According to ML-DD-RSH-CAM, the Ni<sub>Zn</sub> defect in dizinc stannate (Zn<sub>2</sub>SnO<sub>4</sub>) in Cmmm, No. 65 (remark: further charges may be stable) has a (0/-1) charge transition level above the VBM of 4.12 eV. At the ML-HSE06 hybrid DFT level, the Ge<sub>In</sub> defect in ordered InAs<sub>0.75</sub>P<sub>0.25</sub> in P-43m, No. 215 (remark: further charges may be stable) shows a (0/-1) charge transition level above the VBM of 1.11 eV. At the ML-r2SCAN+rVV10 with HSE06 band edges level, the As<sub>Ge</sub> defect in germanium(IV) selenide (GeSe<sub>2</sub>) in I-42d, No. 122 (remark: further charges may be stable) shows a (0/-1) charge transition level above the VBM of 1.24 eV. According to ML-DD-RSH-CAM, the La<sub>S</sub> defect in FrLaS<sub>2</sub> in R-3m, No. 166 (remark: further charges may be stable) has a (0/-1) charge transition level above the VBM of 3.59 eV. According to ML-HSE06 hybrid DFT, the H<sub>i</sub> defect in SrCuAs in P6<sub>3</sub>/mmc, No. 194 (remark: further charges may be stable) has a (0/-1) charge transition level above the VBM of 0.00 eV. At the ML-r2SCAN+rVV10 with HSE06 band edges level, the H<sub>i</sub> defect in platinum(IV) sulfide (PtS<sub>2</sub>) in R-3m, No. 166 (remark: further charges may be stable) shows a (0/-1) charge transition level above the VBM of 1.58 eV. According to ML-r2SCAN+rVV10 with HSE06 band edges, the Nb<sub>Co</sub> defect in Nb<sub>4</sub>Co<sub>5</sub>Bi<sub>5</sub> in I-4, No. 82 (remark: further charges may be stable) has a (0/-1) charge transition level above the VBM of 0.98 eV. At the ML-r2SCAN+rVV10 with HSE06 band edges level, the N<sub>S</sub> defect in diarsenic trisulfide (As<sub>2</sub>S<sub>3</sub>) in P2<sub>1</sub>/c, No. 14 (remark: further charges may be stable) shows a (0/-1) charge transition level above the VBM of 0.82 eV. According to ML-r2SCAN with HSE06 band edges, the F<sub>S</sub> defect in platinum monosulfide (PtS) in P4<sub>2</sub>/m, No. 84 (remark: further charges may be stable) has a (0/-1) charge transition level above the VBM of 1.21 eV. At the ML-r2SCAN with HSE06 band edges level, the La<sub>Mg</sub> defect in magnesium silicon nitride (MgSiN<sub>2</sub>) in R-3m, No. 166 (remark: further charges may be stable) shows a (0/-1) charge transition level above the VBM of 5.11 eV. According to ML-DD-RSH-CAM, the Sr<sub>i</sub> defect in BaSrOI<sub>2</sub> in C2/m, No. 12 (remark: further charges may be stable) has a (0/-1) charge transition level above the VBM of 5.42 eV. At the ML-HSE06 hybrid DFT level, the C<sub>N</sub> defect in CaZnMnN<sub>2</sub> in P3m1, No. 156 (remark: further charges may be stable) shows a (0/-1) charge transition level above the VBM of 0.47 eV. At the ML-DD-RSH-CAM level, O on As's site in BAs in F-43m (remark: further charges may be stable) shows a (0/-1) charge transition level above the VBM of 1.38 eV. According to ML-r2SCAN with HSE06 band edges, the N<sub>O</sub> defect in neodymia (Nd<sub>2</sub>O<sub>3</sub>) in R-3c, No. 167 (remark: further charges may be stable; 4f levels left out) has a (0/-1) charge transition level above the VBM of 2.28 eV. According to ML-HSE06 hybrid DFT, Nb vacancy in Cs3NbTeS3 in Pm (remark: further charges may be stable) has a (0/-1) charge transition level above the VBM of 1.90 eV. According to ML-r2SCAN with HSE06 band edges, K on Pd's site in K2PdO2 in Immm (remark: further charges may be stable) has a (0/-1) charge transition level above the VBM of 0.99 eV. At the ML-HSE06 hybrid DFT level, the Sb<sub>Se</sub> defect in Al<sub>4</sub>SnSe<sub>7</sub> in Pc, No. 7 (remark: further charges may be stable) shows a (0/-1) charge transition level above the VBM of 1.23 eV. At the ML-r2SCAN+rVV10 with HSE06 band edges level, the Bi<sub>i</sub> defect in Li<sub>3</sub>Lu<sub>4</sub>Mg<sub>3</sub>Ni<sub>4</sub>Bi<sub>7</sub> in R3, No. 146 (remark: further charges may be stable) shows a (0/-1) charge transition level above the VBM of 0.14 eV. At the ML-r2SCAN+rVV10 with HSE06 band edges level, Si on Al's site in AgCdAlTe3 in Cm (remark: further charges may be stable) shows a (0/-1) charge transition level above the VBM of 1.01 eV. According to ML-r2SCAN with HSE06 band edges, the N<sub>S</sub> defect in scandium sesquisulfide (Sc<sub>2</sub>S<sub>3</sub>) in P-1, No. 2 (remark: further charges may be stable) has a (0/-1) charge transition level above the VBM of 0.13 eV. At the ML-HSE06 hybrid DFT level, the H<sub>i</sub> defect in ZnZrNb<sub>2</sub>O<sub>8</sub> in P2, No. 3 (remark: further charges may be stable) shows a (0/-1) charge transition level above the VBM of 4.45 eV. According to ML-DD-RSH-CAM, the V<sub>Se</sub> defect in CaAs<sub>2</sub>Se<sub>6</sub> in P-31m, No. 162 (remark: further charges may be stable) has a (0/-1) charge transition level above the VBM of 0.74 eV. According to ML-HSE06 hybrid DFT, Li on Mg's site in MgAl2O4 in Cmcm (remark: further charges may be stable) has a (0/-1) charge transition level above the VBM of 0.72 eV. According to ML-r2SCAN with HSE06 band edges, the Y<sub>Mg</sub> defect in magnesium scandium selenide (MgSc<sub>2</sub>Se<sub>4</sub>) in Fd-3m, No. 227 (remark: further charges may be stable) has a (0/-1) charge transition level above the VBM of 2.27 eV. At the ML-r2SCAN with HSE06 band edges level, In vacancy in InYN2 in Pmc21 (remark: further charges may be stable) shows a (0/-1) charge transition level above the VBM of 1.35 eV. According to ML-r2SCAN+rVV10 with HSE06 band edges, the V<sub>Be</sub> defect in BeIn<sub>4</sub>As<sub>4</sub>S in R3m, No. 160 (remark: further charges may be stable) has a (0/-1) charge transition level above the VBM of 0.08 eV. At the ML-HSE06 hybrid DFT level, S vacancy in As4S9 in Pca21 (remark: further charges may be stable) shows a (0/-1) charge transition level above the VBM of 2.33 eV. At the ML-HSE06 hybrid DFT level, the N<sub>O</sub> defect in dipotassium sodium citrate (C<sub>6</sub>H<sub>5</sub>K<sub>2</sub>NaO<sub>7</sub>) in P-1, No. 2 (remark: further charges may be stable) shows a (0/-1) charge transition level above the VBM of 3.69 eV. At the ML-r2SCAN with HSE06 band edges level, the C<sub>Sb</sub> defect in SrCuSbOSe<sub>2</sub> in P2<sub>1</sub>/m, No. 11 (remark: further charges may be stable) shows a (0/-1) charge transition level above the VBM of 0.23 eV. At the ML-DD-RSH-CAM level, interstitial H in NbO(AsO4) in P4/n (remark: further charges may be stable) shows a (0/-1) charge transition level above the VBM of 5.45 eV. According to ML-r2SCAN with HSE06 band edges, the Mg<sub>Ga</sub> defect in Sr<sub>6</sub>Y<sub>2</sub>Ga<sub>4</sub>O<sub>15</sub> in C2, No. 5 (remark: further charges may be stable) has a (0/-1) charge transition level above the VBM of 1.22 eV. At the ML-r2SCAN with HSE06 band edges level, the B<sub>Si</sub> defect in carborundum (SiC) in R3m, No. 160 (remark: further charges may be stable) shows a (0/-1) charge transition level above the VBM of 0.37 eV.